Machine-learning estimates, not calculations

ML-HSE06 run on rhombohedral perovskite LaAlO3, S atom occupying an O lattice site paired with a W atom occupying a La lattice site (remark: shallow levels aren't counted) finished: (2+/+) thermodynamic transition level above the valence band edge = 3 eV